## Ag(001) on CaWO4(001) (scheelite structure)
ML-r²SCAN+rVV10 with HSE06 band edges results
electron barrier height: 0.98 eV

## triclinic ordered YAu₂Ga₁.₅Al₀.₅ [P1̄]
ML-DFT (r2SCAN) results
ωp: 4.96 eV

## Na3La8AgI28 [R-3m]
ML-hybrid DFT (HSE06) results
high-frequency dielectric constant: 4.03

## a-(Ta₂O₅)₀.₁₈₄(B₂O₃)₀.₁₇₇(TiO₂)₀.₃₄(TeO₂)₀.₂₉₉
ML-r²SCAN with HSE06's shift results
remark: a learned potential made the glass; this method failed a lab check
predicted Tauc-plot optical bandgap: 4.07 eV

## orthorhombic Zn₂AlPTe₂ [Cmc2₁], temperature: 300
ML-DFT (r2SCAN) results
average LTC at 300 K excluding isotope scattering, from r2SCAN Boltzmann transport calculations: 12.3 W m⁻¹ K⁻¹

## hexagonal Fe₃SiGe₂ [P6/mmm]
ML-r²SCAN, quasi-harmonic to first order results
αV/3 at 300 K (r2SCAN): 10.5 10⁻⁶/K

## triclinic SrGa₂(As₂O₇)₂ [P1̄]
ML-DFT (r2SCAN) results
static dielectric constant: 9.9

## PbZrO₃(001) (Pbam) on a CuAlTe₂(110) (I4̄2d) substrate
ML-r²SCAN+rVV10 with HSE06 band edges results
valence band offset Ev(film) − Ev(substrate): -2.29 eV